Predictions of a model fitted to DFT (not first-principles results).

We ran ML-r2SCAN with HSE06 band edges on a N atom occupying a Se lattice site in monoclinic GeIrSe in P2₁ (remark: further charges may be stable) and found that its charge-state transition level (0/-) referenced to the VBM is 0.3 eV.